Estimates, from a fitted model

compound | ML-estimated volume per atom [Å³]
ZnC<sub>4</sub>N<sub>4</sub>Br<sub>2</sub>: 21.1
(NH<sub>4</sub>)<sub>2</sub>AgFeF<sub>6</sub>: 9.24
CsH<sub>4</sub>C<sub>7</sub>N<sub>3</sub>O: 12.54
KCd<sub>2</sub>Ru<sub>2</sub>Pt<sub>4</sub>Cl<sub>2</sub>O<sub>24</sub>: 15.89
BaCaTb<sub>5</sub>H<sub>2</sub>BrO<sub>10</sub>: 14.55
RbHfAgS<sub>3</sub>: 23.8
ordered K<sub>0.5</sub>Li<sub>0.5</sub>PH<sub>2</sub>SeO<sub>3</sub>: 13.96
Cu5P2: 12.86
Nd<sub>2</sub>W<sub>4</sub>O<sub>15</sub>: 14.77
Nb4Cu2Se13: 21.5
ZrScGaO<sub>5</sub> [P2/m]: 12.29
AlFe3Te2: 18.78
Te<sub>4</sub>As<sub>3</sub>Ir<sub>8</sub>: 18.44
AlFO₃S: 12.62
HoMg<sub>2</sub>: 25.6
BaNiP<sub>2</sub>O<sub>7</sub>: 12.75
NaNi<sub>3</sub> [R-3m]: 13.28
ReH<sub>13</sub>O<sub>6</sub>: 8.56
Tl<sub>36</sub>Ga<sub>5</sub>Ni<sub>8</sub> [P-43m]: 24.2
C<sub>2</sub>H<sub>4</sub>N<sub>3</sub>NaO<sub>2</sub>: 10.08
Rb<sub>2</sub>NaBP<sub>2</sub>: 29.2
BeEu<sub>2</sub>O<sub>5</sub>Sr: 12.79
Zn<sub>2</sub>(SbO<sub>3</sub>)(OH): 13.20
CuSeCl: 22.2